Approximate values: calculated results with some random noise added.

The entry for Sc in place of Al, Ga or In at the interface of In0.5Al0.5As on In0.5Ga0.5As(001) (1.44×10¹⁴ per cm²) records the approximate HSE energy relative to the main interface site (in place of Al, in the interior of In0.5Al0.5As) as 0.03 eV.
[approximate r²SCAN] The metastable transition level above valence band (+4/+3) for C on O's site next to Sn on Ga's site in beta-Ga2O3 (C2/m) is about 0.96 eV.
Turning to FeTi deposited on a-Al$_2$O$_3$ (remark: a learned potential made the glass), the approximate r²SCAN unrelaxed work of separation amounts to about 2.9 J/m².
Approximate HSE | a vacancy of O next to interstitial H in alpha-Al2O3 (R-3c) (remark: the atom fills the vacancy) | transition level below conduction band (+1/-1) | 1.10 eV
The binding energy (positive if they attract) (between neutral defects) that approximate HSE assigns to a nearest-neighbor Mg$_\text{Ga}$–Cd$_\text{Ga}$ pair in GaN is 0.5 eV.
For a nearest-neighbor Mg$_\text{Ga}$–Ca$_\text{Ga}$ pair in beta-Ga$_2$O$_3$ (remark: the host may rearrange around Ca_Ga–Mg_Ga(+1)), we find the approximate HSE transition level above valence band (+1/0) to be 0.7 eV.
For a nearest-neighbor Ga$_\text{Sn}$–F$_\text{O}$ pair in rutile SnO$_2$ (P4$_2$/mnm), the lowest energy found relative to the nearest pair (charge 0, 4.67 Å apart) at the approximate r²SCAN level of theory is 0.1 eV.
Within the approximate r2SCAN+rVV10 approximation, the unrelaxed work of separation for 1L arsenene supported on AuIn$_2$ (111) takes the value 1.0 J/m².
The approximate r²SCAN prediction for the unrelaxed work of separation of largely disordered Ta$_3$Ba deposited on a-HfO$_2$ (remark: a learned potential made the glass) is about 3.67 J/m².
If approximate r²SCAN is used for crystalline Rh deposited on a-ZrO$_2$ (remark: a learned potential made the glass), the resulting unrelaxed work of separation is about 1.48 J/m².
Approximate r2SCAN+rVV10 with HSE06 band edges predicts the valence offset (film less substrate) for Rb$_2$TeCl$_6$ (110) [Fm$\bar{3}$m] on top of CuAlS$_2$ (110) [I$\bar{4}$2d] to be about -2.0 eV.
